Estimates for ideal, clean interfaces

{"formula": "cubic Mo3Ge (100)/tetragonal Mo5Ge3 (100) junction", "xc": "ML-estimated r2SCAN+rVV10", "work of separation per unit area [J/m2]": 3.5}
{"formula": "hexagonal BaAgP (0001)/trigonal Pr2O3 (0001) junction", "xc": "ML-estimated r2SCAN+rVV10", "work of separation per unit area [J/m2]": 0.4}
{"formula": "Ia-3 Sc2O3(110) on R-3c GaF3(10-14)", "xc": "ML-estimated r2SCAN+rVV10", "work of separation per unit area [J/m2]": 2.1}
{"formula": "orthorhombic LaScO3 (111)/rhombohedral RbDyS2 (10-14) junction", "xc": "ML-estimated r2SCAN+rVV10", "work of separation per unit area [J/m2]": 1.1}